Source of all values: a machine-learned model estimating the named method's output, not calculations or measurements. Some random noise has been added.

Next is Ag(111) bonded to HfO2(111) (baddeleyite structure) with F at a dose of 6.2e14 cm^-2 in between (remark: this method failed a lab check: a work of adhesion's change between two substrates), where surrogate r2SCAN+rVV10 puts the work of separation at 1.87 J/m2.
Note on Ru at an interstitial site at the Si(001) face beneath a layer of NbGe2 (remark: an idealized interface): segregation energy per atom (most stable interface position minus a position inside the semiconductor) with surrogate r2SCAN is about -2.0 eV.
Note that the surrogate HSE06 binding energy (energy released when two neutral defects form a neutral pair) for a single Zn atom replacing Ge in the first coordination shell of an interstitial Mn atom in SiGe (F-43m) is 1.7 eV.
For a complex of one vacancy and one Se and two Be on adjoining lattice sites in Ge (remark: all defects neutral), the cumulative binding energy expected from surrogate HSE06 is 3.48 eV.
We report the surrogate r2SCAN+rVV10 impurity-modified work of separation for Au(111) in contact with Nb-ended NbB2(0001) (aluminium diboride structure) across an interface containing 8.0e14 atoms/cm² of Ti (remark: this method has passed no lab check, and failed one on pairs that react) as 4.4 J/m².
With the surrogate r2SCAN functional, the segregation energy (best interface site versus semiconductor bulk, negative values favour pile-up) for substitutional N on the Ge site at the Ge(110) face beneath a layer of Hf (remark: an idealized interface) works out to about -4.1 eV.
For reference, the surrogate HSE06 binding energy (neutral pair relative to its separate neutral parts, positive if bound) for a defect pair in zinc-blende ZnSe with Ta substituting for Zn next to Si occupying one Se site is 3.5 eV.
Evaluating the segregation energy (minimum dopant energy over interface sites minus its energy within the semiconductor) for As occupying one Ge site where NiSi meets Ge(110) (remark: an idealized interface) with surrogate r2SCAN gives -1.2 eV.
